Q: What does ML-r²SCAN+rVV10 give for NpSb₃BrO₃F₁₂ (No. 14) (remark: without LO-TO splitting)?
A: The top zone-centre optical mode is 904 1/cm.

Q: What does ML-r2SCAN give for Ga and Sr on each other's sites in SrCaGaAl (Amm2) (charge: 0)?
A: The site-exchange energy for two neighboring atoms is 2.32 eV.

Q: What does ML-r2SCAN give for Sn₃ZnSr (No. 107)?
A: The estimated energy band gap is 0.00 eV.

Q: What does ML-r2SCAN give for In₂AgLa₃Se₈ (No. 122)?
A: The average electron effective mass is 0.85 m_e.

Task: estimate the ML-r²SCAN+rVV10 result for a magnesium(0001) [P6₃/mmc]/lead zirconate (001) [Pbam] junction (remark: this method failed a lab check).
Answer: work of separation W_sep 0.98 J m⁻²

Q: What does ML-r²SCAN+rVV10 on a learned potential's paths give for Va_Se migration in ErCsSe₂ (No. 194) (ion charge: -2, path: the easiest)?
A: The diffusion barrier is 1.34 eV.

Q: What does ML-r2SCAN give for GaCo₃Fe₄ (No. 127)?
A: The Drude plasma energy ħΩ_p is 5.55 eV.

Q: What does ML-r2SCAN give for a neutral Hf vacancy in ScHf2Ir2PdBiSb2 (Imm2) (Hf-rich)?
A: The energy of formation is 4.42 eV.

Q: What does ML-r²SCAN+rVV10 give for the (102) surface of InPt2Si2 (P4/nmm)?
A: The surface energy is 1.21 J m⁻².

Task: estimate the ML-r²SCAN+rVV10 result for amorphous Ge₆Si₂₉Sb₅Te₆₀ (at.%) (remark: a learned potential made the glass).
Answer: material density 4.55 g/cm^3

Q: What does ML-r²SCAN with HSE06 band edges give for the point defect Oᵢ in SrBaO₂ (No. 63) (in the growth that favours it most) (remark: further charges may be stable)?
A: The formation energy (EF = Eg/2) is 0.98 eV.

Q: What does ML-r²SCAN+rVV10 with HSE06 band edges give for the niobium(111) [Im-3m]/Ba₂TiSi₂O₈(100) [P4bm] interface (remark: this method failed a lab check)?
A: The φBn is 1.04 eV.